Surrogate-model predictions for known or invented materials (not first-principles results).

| formula | space group | method | predicted band gap [eV] |
|---|---|---|---|
| monoclinic CdRb3F6 | P21/c, #14 | ML-r2SCAN | 0.00 |
| Ba3Tl6Sn2Pt3 | P63/mcm | ML-PBEsol | 0.00 |
| trigonal GaSCl | P-3m1, #164 | ML-optB86b-vdW | 2.30 |
| cubic BiRu2Sc | Fm-3m, #225 | ML-r2SCAN | 0.00 |